Estimates from a network trained on simulations for materials that may not exist (not first-principles results)

FeSn2(IrO3)2 (#15) was studied in ML-r2SCAN+U+rVV10, where its C13 equals 71 GPa. Within ML-r2SCAN shifted to the HSE06 gap, Ce3MnAlS7 (#173) is found to have a long-wavelength limit of the optical refractive index n∞ of 2.35. Within ML-r²SCAN, Ta11Ge2W2C2 (#164) is found to have a cohesive energy of 7.71 eV/atom. Within ML-r²SCAN, Ca4ScSe5 (#139) is found to have a C44 of 28.6 GPa. Y2Zn2Cu3RhAu2O14 (#36) (at 300 K) was studied in ML-r²SCAN, where its phonon frequency at which cumulative κ_lat reaches 90% of the total equals 147 cm-1. Tm4Nb24In3Sn21 (#160) was studied in ML-r²SCAN, where its CIELAB lightness equals 76.0. Ir2C3 (#58) was studied in ML-r²SCAN, where its C33 equals 625 GPa. Within ML-r2SCAN+rVV10, a-Si0.9Zr0.1O0.8N0.8 (remark: a learned potential made the glass) is found to have an avg. CN of cations of 4.16. Y6Ti2Rh (#71) was studied in ML-r²SCAN, where its density of states at the Fermi level equals 0.93 per eV per atom. Ti2MoGe (#123) was studied in ML-r²SCAN, where its bulk modulus divided by modulus of rigidity equals 2.32. Within ML-r2SCAN+U, Ba2MnZnBr4Cl4 (#2) is found to have a max. atomic-sphere spin moment ms of 4.52 Bohr magnetons. Within ML-r2SCAN shifted to the HSE06 gap, ordered Sr0.5Ca0.5NaP (#164) is found to have a predicted absorption onset energy minus bandgap of 0.376 eV.